Estimates, from a fitted model

For each compound: ML-estimated melting point [kelvins]; ML-estimated enthalpy of formation from the elements [eV/atom]
Pr3H6I2Br5 = 768 -1.38
NaSb(PSe$_3$)$_2$ = 748 -0.39
RbAgI2 (Cmcm) = 682 -1.01
RbIn$_2$Br$_7$ = 589 -1.24
Na$_2$Li$_3$P$_3$Se$_4$S$_4$ = 761 -0.86
Ni(IO$_4$)$_2$ = 785 -0.39
BiSnCl = 603 -0.56
NaIrO$_2$ = 1708 -1.22